At the ML-r2SCAN with HSE06's shift level, Te<sub>0.71</sub>Bi<sub>0.25</sub>Ti<sub>0.04</sub>O<sub>1.875</sub> glass (remark: a learned potential made the glass; this method failed a lab check) shows a predicted Tauc gap of 3.57 eV.
At the ML-HSEsol level, Tl2HfTe3O12 (space group R-3m) shows a predicted band gap E<sub>g</sub> of 3.64 eV.